Estimated by a model fitted to DFT

We ran ML-predicted r2SCAN+rVV10 on a P-6m2 zirconium monotelluride (10-10)/Cm InGa3N4(010) [wurtzite (11-20)] stack (remark: this method failed a lab check: work of separation) and found that its work of separation is 0.9 J/m².

We ran ML-predicted r2SCAN+rVV10 on a Pmn2_1 tungsten ditelluride (001)/F-43m aluminum antimonide (110) stack (remark: this method failed a lab check: work of separation) and found that its work of separation is 0.2 J/m².

When a Pm-3m HoTl(100)/Fm-3m ThGe(100) stack is calculated with ML-predicted r2SCAN+rVV10, the work of separation is 2.1 J/m².

When a P4mm lead titanate (210)/P-4m2 AlInP2(100) [zincblende (110)] stack is calculated with ML-predicted r2SCAN+rVV10, the work of separation is 1.1 J/m².

We ran ML-predicted r2SCAN+rVV10 on a P6/mmm yttrium diboride (10-11)/Pm-3m lanthanum tristannide (110) stack and found that its work of separation is 2.2 J/m².

When a Fddd titanium disilicide (111)/Fm-3m protactinium nitride (111) stack is calculated with ML-predicted r2SCAN+rVV10, the work of separation is 3.3 J/m².

We ran ML-predicted r2SCAN+rVV10 on a P6_3/mcm Sc5Si3(0001)/P6_3/m Sr3GaN3(0001) stack (remark: this method failed a lab check: work of separation) and found that its work of separation is 2.6 J/m².

When a P-3m1 Zr5Te6(10-10)/P6_3/mmc nickel arsenide (10-11) stack is calculated with ML-predicted r2SCAN+rVV10, the work of separation is 1.6 J/m².

We ran ML-predicted r2SCAN+rVV10 on P3121 Te(10-10) on I4/mmm KrF2(112) and found that its work of separation is 0.8 J/m².

When Pm-3m Sc3InN(110) on I-42d CuAlS2(110) is calculated with ML-predicted r2SCAN+rVV10 (remark: this method failed a lab check: work of separation), the work of separation is 1.9 J/m².

When a P4_2/ncm gold(I) bromide (001)/F-43m TaRuSb(110) stack is calculated with ML-predicted r2SCAN+rVV10, the work of separation is 1.5 J/m².

We ran ML-predicted r2SCAN+rVV10 on a Fm-3m aluminum(100)/I23 Bi12GeO20(100) stack (remark: this method failed a lab check: work of separation) and found that its work of separation is 1.6 J/m².